Properties predicted by machine learning (not calculations)

compound	symmetry	method	ρ_calc [g/cc]
Ti2Pt5Cu2	P-3m1, trigonal	ML-r2SCAN	15
TlSnTc2O8	P-4m2	ML-r2SCAN+U	5.4
SrAlCu3Ag2Au3	P4/mmm, tetragonal	ML-r2SCAN	11
HfTa3C3	I4132, cubic	ML-r2SCAN+D4	14
Ho3Si5Au5	P-4m2	ML-r2SCAN	11
Sr3Te2O9	R-3c	ML-r2SCAN	5.6
Y8Ag21Be3	R3m	ML-r2SCAN	7.9
Sr2InIrHg2	Ibam, orthorhombic	ML-r2SCAN+rVV10	9.1